Estimated by a model fitted to DFT

Q: What does estimated r2SCAN+rVV10 give for Pnma IrGe(011) on top of Fm-3m Fe3Al(100)?
A: The work of separation is 3.83 J/m².